Estimates, from a fitted model

# ML-estimated resistivity [μΩ-cm]; ML-estimated volume per atom [Å³]; ML-estimated shear modulus μ [GPa]; ML-estimated compression modulus [gigapascals]; ML-estimated highest Raman-active frequency [cm-1]
Co0.75Rh0.25Ge 125 13.40 76 159 309
YCoC3 72 11.50 80 153 1308
IrCrO2 14.5 10.72 104 235 689
BaSb₂Ru₂ 61 24.0 36.6 65 256
CeFeSb3 (Pbcm) 179 23.9 41.4 78 229
HfPd₂ 42.6 16.59 46.6 162 176
CeCoPd2.95Zn1.05 42.8 16.46 42.5 128 248
RbAl₁₃ 17.5 19.55 30.0 61 354
KSn2As2 190 28.2 19.4 35.9 222
Mn₃Bi₂ (P3̄m1) 935 22.3 19.0 39.1 208
Co3Te2 191 17.31 30.3 62 270
Ir₀.₈₅Rh₀.₁₅ 5.7 14.05 207 334 212
YbPd₁.₅Au₀.₅Sn 54 18.69 28.2 115 197
AlNi2S2 (I4/mmm) 59 14.85 38.2 95 427
HoAsS (Pnma) 164 20.1 56 97 287
DyNi2O2Ge 56 13.00 59 147 553
La₂Co₂Ge (P4/mbm) 146 22.1 26.1 62 262